Approximate values from a learned model (not calculations).

ML-HSE06+SOC gives InAs₀.₈₇₅Sb₀.₁₂₅/MgTe, (001) orientation, at the in-plane lattice constant of GaAs (remark: this method failed a lab check) a ΔEc (MgTe relative to InAs₀.₈₇₅Sb₀.₁₂₅) of 1.00 eV.
ML-r2SCAN meta-GGA gives a neutral rhodium-site vacancy (VRh) in tetragonal YNbRh₆ (P4/mmm) (under rhodium-rich conditions) an E_f of 1.98 eV.
ML-r2SCAN meta-GGA predicts that InAs(001) covered by ErPt₂ has an interfacial energy σ of 0.48 J/m².
ML-r2SCAN meta-GGA gives triclinic Rb₂HfTe₃O₁₂ (P-1) a clamped-ion permittivity ε∞ computed with the r2SCAN functional of 3.55.